Estimates from a network trained on simulations for possibly hypothetical materials:

crystal	space group	case	functional	remark	result
HfPd5C3	P6mm	(0001) surface	ML-r²SCAN	-	vacuum work function 4.69 eV
monoclinic AgAsPbWSeS₄	P2, monoclinic	-	ML-r²SCAN	-	electronic contribution to the dielectric constant from r2SCAN 9.0
KZn4S3I2Cl2	P3	-	ML-r2SCAN+rVV10	-	formation enthalpy -1.02 eV per atom
W(110) on SiC(110) (zinc blende structure)	-	-	ML-r2SCAN+rVV10	this method failed a lab check	reversible work per unit area to separate the interface into two free surfaces 4.24 J m-2
rhombohedral AgCo₃(SO₄)₂(OH)₆	R-3m, rhombohedral	-	ML-r2SCAN+U	without LO-TO splitting	highest optical phonon frequency at Γ 3680 cm^-1
orthorhombic Mg₃MnSe₄	Aem2, orthorhombic	-	ML-GW (G0W0 from r2SCAN)	-	predicted VBM–CBM gap 4.00 eV
CdZn4TeSe4	Cm	(001) surface	ML-r2SCAN+rVV10	-	E_surf 0.58 J m-2
monoclinic LuBr₂·2H₂O	C2/m, monoclinic	-	ML-HSE06	-	high-frequency dielectric constant ε∞ 2.92
(10-1)-oriented monoclinic Ba₂GeSe₂S₂ surface	P2₁/m, monoclinic	from the bulk band edges	ML-HSE06	-	valence band maximum below the vacuum level 4.78 eV
Ta₀.₅₄Si₀.₃₆Y₀.₁O₂.₂₂ glass	-	-	ML-r²SCAN	a learned potential made the glass	static dielectric constant 11.3
(0001)-oriented hexagonal SrO surface	P6₃/mmc, hexagonal	-	ML-r2SCAN+rVV10	-	valence band maximum below the vacuum level 3.97 eV
cubic LiLa₅Cl₁₂	Fm-3m, cubic	-	ML-r2SCAN+U+rVV10	-	formation enthalpy -2.60 eV per atom
orthorhombic In₂GeO	Pmm2, orthorhombic	-	ML-QSGW	-	predicted VBM–CBM gap 0.20 eV
monoclinic TlBeO₂Cl	P2₁/m, monoclinic	-	ML-r²SCAN	-	formation enthalpy -1.66 eV per atom
(21-30)-oriented hexagonal MgNi surface	P6₃/mmc, hexagonal	-	ML-r²SCAN	-	vacuum work function 3.83 eV
(-112)-oriented triclinic YMnBO₅ surface	P-1, triclinic	-	ML-r²SCAN	-	E_surf 1.14 J m-2
orthorhombic Sr₂Cu₆Ge₂P₃	Cmm2, orthorhombic	-	ML-r²SCAN	-	formation enthalpy -0.45 eV per atom
Si₀.₇₄Ca₀.₂₁Mg₀.₀₅O₁.₇₄ glass	-	-	ML-r2SCAN with HSE06's shift	a learned potential made the glass; this method failed a lab check	predicted E_Tauc 6.74 eV
single-layer ZrNCl/Fe (100) interface	-	-	ML-r2SCAN+rVV10	-	energy per unit area to separate the interface into unrelaxed slabs 0.69 J m-2
junction between β-Al₁.₂₅In₀.₂₅Ga₀.₅O₃ and β-Al₀.₂₅In₀.₅Ga₁.₂₅O₃ on a (−201) β-Al₀.₇₅In₀.₂₅GaO₃ substrate	-	-	an ML model of a dielectric-dependent hybrid + SOC	this method failed a lab check	conduction band lineup (β-Al₀.₂₅In₀.₅Ga₁.₂₅O₃ measured from β-Al₁.₂₅In₀.₂₅Ga₀.₅O₃) -0.77 eV
monoclinic KAu₃Hf₂O₆	C2/m, monoclinic	-	ML-r²SCAN	-	electron band mass 0.62 mₑ
hexagonal YFe₃Ir₂	P6/mmm, hexagonal	-	ML-r²SCAN	-	shear modulus of elasticity 64 GPa
ErH₂ deposited on In₂AsP (110)	-	-	ML-r²SCAN	-	energy per unit interface area -0.11 J m-2
junction between In₀.₆₂₅Al₀.₃₇₅P and In₀.₅Ga₀.₅P on a (110) GaAs substrate	-	-	ML-HSE06 + SOC	this method failed a lab check	valence band lineup (In₀.₆₂₅Al₀.₃₇₅P measured from In₀.₅Ga₀.₅P) -0.12 eV